According to ML-r2SCAN meta-GGA, a dilute solid solution of manganese in type-VIII clathrate Sn has an impurity solution energy relative to its pure element of 0.97 eV.

According to ML-r2SCAN meta-GGA, a neutral O vacancy in K2SO4 (Fd-3m) (O-rich) has a formation energy E_f of 3.10 eV.

At the ML-r2SCAN meta-GGA level, a CoZr gate on a-SiO2 (remark: a learned potential made the glass) shows an unrelaxed interfacial separation energy per unit area of 2.19 J m⁻².

According to ML-r2SCAN+rVV10, from the Fermi surface, Y20V3Bi8C8 (C2/m, No. 12) has an average plasma frequency ωp of 1.29 eV.

According to ML-r2SCAN+rVV10, a neutral Se vacancy in Na2SnSe3 (P21/c) (Se-rich) has a formation energy E_f of 1.24 eV.

At the ML-r2SCAN meta-GGA level, Mo3Si on H-terminated diamond(001) shows a specific interfacial energy of 2.67 J m⁻².

At the ML-r2SCAN meta-GGA level, Ca15Ti3VGa5Ge6N2 (R-3m, No. 166) shows a formation energy from the elements of -0.73 eV per atom.

According to an ML model of a dielectric-dependent hybrid+SOC, the interface of PbTiO3 with Sr0.5Pb0.5SnO3, (001) orientation, at the in-plane lattice constant of SrTiO3 (remark: this method failed a lab check) has an electron barrier from the first layer into the second layer of 0.49 eV.